anapaite (Ca$_2$Fe(PO$_4$)$_2$·4H$_2$O), (010) slab, from the bulk band edges | ML-r2SCAN+U | E$_{vac}$ − E$_{VBM}$: 5.15 eV
monoclinic Sr$_2$FeP$_2$O$_8$(001) slab (C2/m), from the bulk band edges | ML-r²SCAN | E$_{vac}$ − E$_{VBM}$: 4.43 eV
rhombohedral CdMgTe$_2$(10-10) slab (R32), from the bulk band edges | ML-r2SCAN+rVV10 | E$_{vac}$ − E$_{VBM}$: 5.81 eV
tetragonal NbFeO$_4$(110) slab (I4$_1$md), from the bulk band edges | ML-r²SCAN | E$_{vac}$ − E$_{VBM}$: 7.51 eV
SrV3O8 (C2/m), (111) surface, from the bulk band edges | ML-HSE06 | E$_{vac}$ − E$_{VBM}$: 7.72 eV
monoclinic CaSrBa$_2$S$_4$(20-1) slab (P2/m), from the bulk band edges | ML-r2SCAN+rVV10 | E$_{vac}$ − E$_{VBM}$: 4.44 eV
monoclinic PuFr$_2$O$_2$Cl$_4$(20-1) slab (C2/m), from the bulk band edges | ML-HSE06 | E$_{vac}$ − E$_{VBM}$: 7.26 eV
InLaO3 (R-3), (01-12) surface, from the bulk band edges | ML-r²SCAN | E$_{vac}$ − E$_{VBM}$: 5.16 eV
cubic PbO(210) slab (Fm-3m), from the bulk band edges | ML-HSE06 | E$_{vac}$ − E$_{VBM}$: 4.60 eV
monoclinic V$_2$Al$_2$ZrThO$_{12}$(30-1) slab (C2), from the bulk band edges | ML-HSE06 | E$_{vac}$ − E$_{VBM}$: 8.66 eV
monoclinic C$_4$H$_{14}$VI$_4$N$_2$(001) slab (P2$_1$/c), from the bulk band edges | ML-r2SCAN+rVV10 | E$_{vac}$ − E$_{VBM}$: 4.76 eV
rhombohedral IrCdF$_6$(0001) slab (R-3), from the bulk band edges | ML-r²SCAN | E$_{vac}$ − E$_{VBM}$: 7.62 eV
tetragonal AgGaPt$_2$Ta$_2$(110) slab (I-42d), from the bulk band edges | ML-r²SCAN | E$_{vac}$ − E$_{VBM}$: 4.83 eV
SiS2 (I41/acd), (101) surface, from the bulk band edges | ML-HSE06 | E$_{vac}$ − E$_{VBM}$: 7.39 eV
triclinic W$_8$Sb$_{16}$O$_{47}$S(100) slab (P1), from the bulk band edges | ML-HSE06 | E$_{vac}$ − E$_{VBM}$: 6.67 eV
orthorhombic HfCaO$_3$(121) slab (Imma), from the bulk band edges | ML-r²SCAN | E$_{vac}$ − E$_{VBM}$: 6.47 eV
MgNiFe4O8 (C2/m), (20-1) surface, from the bulk band edges | ML-r2SCAN+U | E$_{vac}$ − E$_{VBM}$: 5.87 eV
monoclinic ZrLiKSe$_3$(001) slab (P2$_1$/m), from the bulk band edges | ML-HSE06 | E$_{vac}$ − E$_{VBM}$: 5.05 eV
monoclinic Ti$_2$Tb$_2$O$_7$(111) slab (C2/m), from the bulk band edges | ML-HSE06 (remark: 4f levels left out) | E$_{vac}$ − E$_{VBM}$: 7.29 eV
monoclinic Bi$_7$V$_2$Li$_7$P$_2$O$_{23}$(110) slab (C2), from the bulk band edges | ML-r²SCAN | E$_{vac}$ − E$_{VBM}$: 5.58 eV
LiYbTi2Zn6W2O18 (P-1), (100) surface, from the bulk band edges | ML-r²SCAN | E$_{vac}$ − E$_{VBM}$: 6.61 eV
MnH2Cl6 (C2/c, No. 15), (11-1) surface plane, from the bulk band edges | ML-r2SCAN+U+rVV10 | E$_{vac}$ − E$_{VBM}$: 7.73 eV
rhombohedral K$_2$Mn$_3$H$_4$P$_4$O$_{12}$(0001) slab (R-3m), from the bulk band edges | ML-r²SCAN | E$_{vac}$ − E$_{VBM}$: 4.33 eV
tetragonal HgAg$_2$SiTe$_4$(001) slab (I-42m), from the bulk band edges | ML-r2SCAN+rVV10 | E$_{vac}$ − E$_{VBM}$: 4.77 eV
orthorhombic Rb$_3$P$_{11}$(110) slab (Pbcn), from the bulk band edges | ML-r2SCAN+rVV10 | E$_{vac}$ − E$_{VBM}$: 4.15 eV
PbCo7F16 (C2), (001) surface, from the bulk band edges | ML-HSE06 | E$_{vac}$ − E$_{VBM}$: 7.12 eV
MgZn2S3 (Cmc21), (110) surface, from the bulk band edges | ML-HSE06 | E$_{vac}$ − E$_{VBM}$: 6.98 eV
tetragonal VLuO$_4$(110) slab (I4$_1$/a), from the bulk band edges | ML-r²SCAN | E$_{vac}$ − E$_{VBM}$: 7.93 eV
triclinic Ta$_2$Tl$_4$S$_{11}$(110) slab (P-1), from the bulk band edges | ML-HSE06 | E$_{vac}$ − E$_{VBM}$: 5.36 eV
Lu2ScCrS6 (P21/c), (10-1) surface, from the bulk band edges | ML-HSE06 | E$_{vac}$ − E$_{VBM}$: 6.35 eV
ZnMnPbO4 (Cmcm), (113) surface, from the bulk band edges | ML-HSE06 | E$_{vac}$ − E$_{VBM}$: 5.49 eV
ZrMo2O8 (P-3m1), (10-11) surface, from the bulk band edges | ML-r²SCAN | E$_{vac}$ − E$_{VBM}$: 9.28 eV